Surrogate-model predictions

Fm-3m Pb(100) on Fm-3m LaMg3(100) was studied in ML-r2SCAN+rVV10, where its work of separation equals 1.63 J/m².
trigonal SiO2 (10-11) covered by AlF3 (10-14) was studied in ML-r2SCAN+rVV10, where its work of separation equals 2.01 J/m².
WC (10-10) covered by IrGe (011) was studied in ML-r2SCAN+rVV10, where its work of separation equals 2.76 J/m².
Ta2N (10-10) covered by Ni3Si (110) was studied in ML-r2SCAN+rVV10, where its work of separation equals 4.31 J/m².
Within ML-r2SCAN+rVV10, BaGeF6 (10-10) covered by B (01-12) is found to have a work of separation of 0.75 J/m².
Fm-3m Ir(111) on Fm-3m Rb2O(110) was studied in ML-r2SCAN+rVV10 (remark: this method failed a lab check: work of separation), where its work of separation equals 1.03 J/m².
P21/m HfS3(001) on F-43m LuNiSb(110) was studied in ML-r2SCAN+rVV10, where its work of separation equals 1.18 J/m².
Ca (111) covered by Co2FeAl (100) was studied in ML-r2SCAN+rVV10, where its work of separation equals 2.6 J/m².
Within ML-r2SCAN+rVV10, Ta2GaC (0001) covered by NdPt2 (100) is found to have a work of separation of 4.19 J/m².
Within ML-r2SCAN+rVV10, NdMg2 (111) covered by Ti3AlC2 (0001) is found to have a work of separation of 2.84 J/m².
Within ML-r2SCAN+rVV10, Cmcm CrB(111) on Pmmn Cu3Al(001) is found to have a work of separation of 3.23 J/m².
Within ML-r2SCAN+rVV10, Rh (111) on a LaInO3 (010) substrate (remark: this method failed a lab check: a work of adhesion's change between two substrates) is found to have a work of separation of 2.17 J/m².
PtS2 (0001) covered by Ti5Te4 (110) was studied in ML-r2SCAN+rVV10 (remark: this method failed a lab check: work of separation), where its work of separation equals 0.53 J/m².
Ta2C (0001) covered by ZrIr3 (111) was studied in ML-r2SCAN+rVV10, where its work of separation equals 5.91 J/m².
Within ML-r2SCAN+rVV10, BaCeO3 (010) covered by SrGa4 (103) (remark: this method failed a lab check: work of separation) is found to have a work of separation of 1.13 J/m².
Within ML-r2SCAN+rVV10, Rh(111) on Ta2C(0001) (anti-CdI2 structure) (remark: this method has passed no lab check, and failed one on pairs that react) is found to have a work of separation of 6.36 J/m².